Machine-learning estimates, not calculations

| crystal | space group | system | method | remark | result |
|---|---|---|---|---|---|
| Si | - | silicon-vacancy-assisted migration of silicon-site copper, q=+1 | estimated HSE06 hybrid DFT | - | migration barrier 1.14 eV |
| antiferrodistortive SrTiO₃ | - | defect pair of germanium at the titanium position and beryllium at the titanium position | estimated HSE06 hybrid DFT | - | E_bind (positive means attraction) for Fermi level at the host's own trapped hole's level 0.16 eV |
| MgO | - | defect pair of zinc at the magnesium position and bromine at the oxygen position | ML-estimated HSE06 hybrid DFT | shallow levels aren't counted | E_c − ε(2+/1+) 6.02 eV |
| BN | F-43m, cubic | defect pair of tin at the boron position and germanium at the boron position | estimated HSE06 hybrid DFT | - | E_bind (positive means attraction) for neutral pair from neutral constituents 1.41 eV |
| AlN | - | defect pair of a nitrogen-site vacancy and indium at the aluminum position | surrogate HSE06 hybrid DFT | - | E_bind (positive means attraction) for p-type limit, E_F = E_v 0.39 eV |
| α-quartz SiO₂ | P3₂21, trigonal | defect pair of an interstitial fluorine atom and arsenic at the oxygen position | ML-HSE06 hybrid DFT | shallow levels aren't counted | ε(2+/1+) − E_v 1.11 eV |
| β-Si3N4 | P63/m | interstitial C next to interstitial H | ML-HSE06 hybrid DFT | shallow levels aren't counted | ε(0/1-) − E_v 3.07 eV |
| LiTaO3 | R3c | Fe migration by the interstitial mechanism, rhombohedral, charge 0 | estimated r2SCAN meta-GGA | - | migration barrier 0.82 eV |
| AlAs | - | aluminum-vacancy-assisted migration of aluminum-site tungsten, q=0 | surrogate HSE06 hybrid DFT | - | migration barrier 2.2 eV |
| corundum Al₂O₃ | - | bromine interstitial migration, q=+3 | ML-HSE06 hybrid DFT | - | migration barrier 2.67 eV |
| rhombohedral LaAlO3 | R-3c | As on La's site next to Zn on La's site | ML-predicted HSE06 hybrid DFT | - | E_bind (positive means attraction) for p-type limit, E_F = E_v 0.48 eV |
| cubic BAs | - | defect pair of titanium at the boron position and an arsenic-on-boron antisite | ML-estimated HSE06 hybrid DFT | shallow levels aren't counted | ε(1+/0) − E_v 1.31 eV |
| rutile TiO₂ | - | nickel interstitial migration, q=0 | ML-predicted HSE06 hybrid DFT | - | migration barrier 0.52 eV |
| quartz-type GeO₂ | - | defect pair of tantalum at the germanium position and carbon at the oxygen position | surrogate HSE06 hybrid DFT | - | E_bind (positive means attraction) for (C_O-Ta_Ge)²⁺ from C_O¹⁺ + Ta_Ge¹⁺ -0.21 eV |
| zinc-blende InP | F-43m | vacancy of In next to interstitial K | ML-estimated HSE06 hybrid DFT | - | E_bind (positive means attraction) for (V_In-Kᵢ)¹⁺ from V_In⁰ + Kᵢ¹⁺ 0.47 eV |
| GaN | - | defect pair of an interstitial potassium atom and fluorine at the nitrogen position | surrogate HSE06 hybrid DFT | - | E_bind (positive means attraction) for neutral pair from neutral constituents 0.47 eV |
| GaP | - | zirconium interstitial migration, q=0 | ML-predicted r2SCAN meta-GGA | - | migration barrier 1.68 eV |
| rutile SnO₂ | - | strontium interstitial migration, q=+2 | ML-estimated r2SCAN meta-GGA | - | migration barrier 0.6 eV |
| bixbyite In₂O₃ | - | carbon interstitial migration, q=+4 | ML-estimated r2SCAN meta-GGA | - | migration barrier 1.7 eV |
| monoclinic HfO₂ | - | defect pair of an interstitial iron atom and sulfur at the oxygen position | ML-HSE06 hybrid DFT | shallow levels aren't counted | ε(8+/7+) − E_v 0.27 eV |
| alpha-SnO | - | defect pair of sulfur at the oxygen position and potassium at the tin position | ML-predicted HSE06 hybrid DFT | - | E_bind (positive means attraction) for neutral pair from neutral constituents 0.28 eV |
| β-Ga₂O₃ | - | defect pair of an interstitial copper atom and molybdenum at the gallium position | ML-estimated HSE06 hybrid DFT | shallow levels aren't counted | ε(2+/1+) − E_v 2.75 eV |
| 4H-SiC | - | copper interstitial migration, q=0 | estimated r2SCAN meta-GGA | - | migration barrier 1.23 eV |
| Ge | - | defect pair of an interstitial chlorine atom and a substitutional silicon dopant | surrogate HSE06 hybrid DFT | - | E_bind (positive means attraction) for (Si_Ge-Clᵢ)¹⁺ from Si_Ge⁰ + Clᵢ¹⁺ 0.28 eV |
| cubic Sc2O3 | Ia-3 | C on O's site next to W on Sc's site | estimated HSE06 hybrid DFT | - | E_bind (positive means attraction) for neutral pair from neutral constituents 3.98 eV |
| ZnSe | - | zinc-vacancy-assisted migration of zinc-site barium, q=-2 | ML-predicted r2SCAN meta-GGA | - | migration barrier 1.97 eV |
| Cu2O | Pn-3m | Ge migration by the interstitial mechanism, cuprite, charge +4 | ML-predicted r2SCAN meta-GGA | - | migration barrier 0.99 eV |
| CaF2 | Fm-3m | Si migration by the vacancy mechanism, fluorite-type, on Ca's site, paired with a vacancy of Ca, charge 0 | surrogate r2SCAN meta-GGA | - | migration barrier 2 eV |
| monoclinic ZrO₂ | P2₁/c, monoclinic | defect pair of an interstitial vanadium atom and chlorine at the oxygen position | surrogate HSE06 hybrid DFT | - | E_bind (positive means attraction) for (Cl_O-vanadiumᵢ)²⁺ from Cl_O¹⁺ + vanadiumᵢ¹⁺ 0.01 eV |
| InGaZnO₄ | P2/m, monoclinic | defect pair of strontium at the gallium position and rhenium at the gallium position, ordered alloy | surrogate HSE06 hybrid DFT | - | E_bind (positive means attraction) for neutral pair from neutral constituents 2.67 eV |
| HfZrO4 | Pc | Ta on Hf's site next to interstitial Cu, an ordered alloy | surrogate HSE06 hybrid DFT | shallow levels aren't counted | ε(0/1-) − E_v 4.72 eV |
| Si2N2O | Cmc21 | Zn migration by the interstitial mechanism, orthorhombic, charge +1 | estimated r2SCAN meta-GGA | - | migration barrier 0.42 eV |